Properties predicted by machine learning for materials that may not exist (not simulated directly).

Formula & Space group & Case & Theory & Result \\
\hline
Co$_{4}$La$_{2}$MgRhSi$_{3}$Zn$_{2}$ & I4mm & (0 0 1) surface & an ML model of the study of adsorption in HSE06+D4 (starting from r2SCAN's structures) & adsorption energy of N by HSE06+D4 -1.30 eV \\
Au$_{3}$Ca$_{2}$Si$_{4}$Zn & P-4m2 & (1 1 6) surface & an ML model of the study of adsorption in HSE06+D4 (starting from r2SCAN's structures) & adsorption energy of H by HSE06+D4 -0.51 eV \\
Nb$_{2}$PdTa & Cmmm & (0 0 1) surface & ML-RPBE & adsorption energy of Cl by RPBE -1.71 eV \\
BiInSbSe$_{3}$ & Cccm & (0 1 1) surface & ML-RPBE & adsorption energy of N by RPBE 1.33 eV \\
Co$_{3}$CuMg$_{4}$ & Im-3m & (2 1 1) surface & ML-RPBE & adsorption energy of H by RPBE -0.62 eV \\
PtRh$_{2}$Te & Pmn2$_{1}$ & (1 0 1) surface & ML-RPBE & adsorption energy of O by RPBE 1.33 eV \\
Pd$_{7}$Rh$_{2}$ & P-31m & (0001) surface & ML-DFT (r2SCAN) & adsorption energy of OOH by r2SCAN 3.83 eV \\
Fe$_{5}$Ru$_{2}$ & R-3m & (11-20) surface & ML-RPBE & adsorption energy of H by RPBE -0.56 eV \\
Ga$_{2}$MnTi & I4/mmm & (1 0 5) surface & ML-DFT (r2SCAN) & adsorption energy of C by r2SCAN 2.17 eV \\
Ge$_{2}$MgSb$_{2}$ & P-3m1 & (10-11) surface & an ML model of the study of adsorption in HSE06+D4 (starting from r2SCAN's structures) & adsorption energy of O by HSE06+D4 -0.11 eV \\
Au$_{2}$K & P6/mmm & (0001) surface & ML-RPBE & adsorption energy of CO by RPBE -0.24 eV \\
Mo$_{2}$N$_{3}$ & P6$_{3}$/mmc & (10-17) surface & ML-RPBE & adsorption energy of H by RPBE -1.08 eV \\